Surrogate-model predictions

orthorhombic scandium monogermanide (111) grown on orthorhombic chrome carbide (001)
functional: ML-predicted r2SCAN+rVV10
work of separation: 3.4 J/m²

cubic nickel monoaluminide (110) grown on cubic gallium arsenide (111)B
functional: ML-predicted r2SCAN+rVV10
remark: this method failed a lab check: work of separation
work of separation: 1.5 J/m²